Machine-learning estimates, not calculations

Formula; Theory; Remark; Ideal work of separation [J m⁻²]
F-43m LiZnN(110) on P4/mbm KAlF4(001); ML-predicted r²SCAN+rVV10; -; 0.5
hexagonal nickel arsenide (10-10)/cubic cadmium sulfide (100); ML-predicted r²SCAN+rVV10; this method failed a lab check: work of separation; 0.87
hexagonal magnesium diboride (10-11)/fcc rhodium(100); ML-predicted r²SCAN+rVV10; -; 4.27
hexagonal hafnium(0001)/fcc thorium(100); ML-predicted r²SCAN+rVV10; -; 2.79
orthorhombic TaVO5(100)/tetragonal tin dioxide (101); ML-predicted r²SCAN+rVV10; -; 0.49
vanadium(110) on lithium carbonate (001); ML-predicted r²SCAN+rVV10; this method failed a lab check: a work of adhesion's change between two substrates; 1.18
tetragonal zirconium silicon sulfide (001)/tetragonal Ag2BaGeS4(001); ML-predicted r²SCAN+rVV10; this method failed a lab check: work of separation; 0.38
B2 VTc(100)/half-Heusler lithium zinc nitride (100); ML-predicted r²SCAN+rVV10; this method failed a lab check: work of separation; 3.67
tetragonal HfSiS(001)/hexagonal zirconium(10-10); ML-predicted r²SCAN+rVV10; -; 2.28
hexagonal titanium(0001)/β-Ta2N(0001); ML-predicted r²SCAN+rVV10; -; 5.7
P3112 V6C5(0001) on Im-3m Na(111); ML-predicted r²SCAN+rVV10; -; 1.48
I4/mmm WSi2(001) on P4/mbm V3B2(201); ML-predicted r²SCAN+rVV10; -; 4.2
tetragonal NbPd3(112)/cubic niobium-tin(110); ML-predicted r²SCAN+rVV10; -; 4.3
hexagonal PtSb(10-11)/rhombohedral LiRhO2(0001); ML-predicted r²SCAN+rVV10; this method failed a lab check: work of separation; 0.86
hexagonal Ti2AlC(0001)/hexagonal cadmium sulfide (0001)A; ML-predicted r²SCAN+rVV10; this method failed a lab check: work of separation; 3.59
Pm-3m CuAu3(100) on Pnnm PtGe2(010); ML-predicted r²SCAN+rVV10; -; 2.43
tetragonal MnPd(001)/hexagonal Pt2B(0001); ML-predicted r²SCAN+rVV10; -; 3.81
cubic YbHg(100)/cubic titanium nitride (100); ML-predicted r²SCAN+rVV10; -; 1.48
P-3m1 Ni2In3(10-10) on P63/mmc AuSn(0001); ML-predicted r²SCAN+rVV10; -; 2.35
hexagonal Mo2GaC(0001)/C15 HfMo2(111); ML-predicted r²SCAN+rVV10; -; 6.32
fcc copper(100)/CsCl-type YbIn(111); ML-predicted r²SCAN+rVV10; -; 2.54
orthorhombic tin monosulfide (100)/orthorhombic germanium selenide (001); ML-predicted r²SCAN+rVV10; -; 0.29
C15 MgCu2(110)/cubic YPt3(100); ML-predicted r²SCAN+rVV10; -; 3.82
body-centered tetragonal indium(110)/tantalum nitride (11-20) [P-62m]; ML-predicted r²SCAN+rVV10; -; 1.14